Estimates, from a fitted model

Columns: ML-estimated bulk modulus B [GPa]; ML-estimated volume per atom [Å³/atom]
PbS2 is 56 23.6
OsK2O4 is 54 15.51
TmPbO2I is 50.1 21.3
HfCs4Cl8 is 14.5 35.6
FeCa2H6 is 62 9.69
Cu2MgMn is 85 14.34
Ag2Co2O7 is 56 12.07
Re0.8P0.2 is 334 14.02